# Estimates from a network trained on simulations for materials that may not exist (not simulated directly)

We ran ML-DFT (r2SCAN) on c-BN(110) contacted by Y and found that its energy per unit interface area is 1.0 J/m2. When YGe on GaP(001) is calculated with ML-DFT (r2SCAN), the energy per unit interface area is -0.4 J/m2. We ran ML-DFT (r2SCAN) on RhGa on 4H-SiC(0001) and found that its energy per unit interface area is 1.5 J/m2. We ran ML-DFT (r2SCAN) on Cd2SeTe(001) contacted by TiC and found that its energy per unit interface area is 0.6 J/m2. We ran ML-DFT (r2SCAN) on α-Ga2O3(0001) contacted by Ti5Si3 and found that its energy per unit interface area is -2.9 J/m2. When CdZnTe2(110) contacted by Pt3Zn is calculated with ML-DFT (r2SCAN), the energy per unit interface area is 0.7 J/m2. We ran ML-DFT (r2SCAN) on InAlAs2(110) contacted by ZrNi2Si2 and found that its energy per unit interface area is 1.2 J/m2. When AlAs(001) contacted by ZrIr3 is calculated with ML-DFT (r2SCAN), the energy per unit interface area is 0.7 J/m2. We ran ML-DFT (r2SCAN) on In2AsP(001) contacted by LaIr5 and found that its energy per unit interface area is -0.7 J/m2. When TiGa3 on CdSe(0001) is calculated with ML-DFT (r2SCAN), the energy per unit interface area is 0.7 J/m2. We ran ML-DFT (r2SCAN) on ZnO(0001) contacted by Nb3Sn and found that its energy per unit interface area is -1.5 J/m2. When NbC on InAs(001) is calculated with ML-DFT (r2SCAN), the energy per unit interface area is 1.0 J/m2. We ran ML-DFT (r2SCAN) on c-BN(001) contacted by Ti5Si3 and found that its energy per unit interface area is 3.2 J/m2. We ran ML-DFT (r2SCAN) on O-terminated diamond(111) contacted by Ta2Co and found that its energy per unit interface area is -4.8 J/m2. We ran ML-DFT (r2SCAN) on 3C-SiC(001) contacted by OsO2 and found that its energy per unit interface area is -2.9 J/m2. We ran ML-DFT (r2SCAN) on SiGe(001) contacted by TiPdGe and found that its energy per unit interface area is 0.9 J/m2.